Estimates for ideal, clean interfaces

estimated r2SCAN+rVV10 gives BaHBr(001) (P4/nmm)/MgTe(10-10) (P6_3mc) an ideal work of separation (W_sep) of 0.2 J/m2.

estimated r2SCAN+rVV10 predicts that CuPd(110) on LaGaO3(010) (orthorhombic perovskite structure) (remark: this method failed a lab check: a work of adhesion's change between two substrates) has a separation work of 1.9 J/m2.

estimated r2SCAN+rVV10 predicts that Fd-3m LuIr2(100) on Pm-3n Nb3Ge(110) has an ideal work of separation (W_sep) of 5.4 J/m2.

estimated r2SCAN+rVV10 gives LaS(100) (Fm-3m)/MgBe2N2(10-11) (P-3m1) (remark: this method failed a lab check: work of separation) an ideal work of separation (W_sep) of 0.5 J/m2.

estimated r2SCAN+rVV10 gives VRh3(100) (Pm-3m)/TaN(100) (Fm-3m) an ideal work of separation (W_sep) of 3.7 J/m2.

estimated r2SCAN+rVV10 predicts that R-3m PdCoO2(0001) on P63/mmc Zr(0001) has an ideal work of separation (W_sep) of 6.2 J/m2.

estimated r2SCAN+rVV10 gives BN(100) (F-43m)/CaSb2O6(10-12) (P-31m) an ideal work of separation (W_sep) of 2.9 J/m2.

estimated r2SCAN+rVV10 predicts that InBi(001) (P4/nmm)/Na2PtO2(001) (Immm) (remark: this method failed a lab check: work of separation) has an ideal work of separation (W_sep) of 0.4 J/m2.

estimated r2SCAN+rVV10 gives TaB(001) (Cmcm)/BAsO4(100) (I-4) (remark: this method failed a lab check: work of separation) an ideal work of separation (W_sep) of 3 J/m2.

estimated r2SCAN+rVV10 predicts that a Mo(110)/CaZrO3(001) stack (remark: this method failed a lab check: a work of adhesion's change between two substrates) has a separation work of 2 J/m2.

estimated r2SCAN+rVV10 gives an Al(001)/NbB(111) stack (remark: this method has passed no lab check, and failed one on pairs that react) a separation work of 3.5 J/m2.

estimated r2SCAN+rVV10 gives Ti2O3(01-12) (R-3c)/AlGa3N4(010) (Cm) [wurtzite (11-20)] (remark: this method failed a lab check: work of separation) an ideal work of separation (W_sep) of 2.8 J/m2.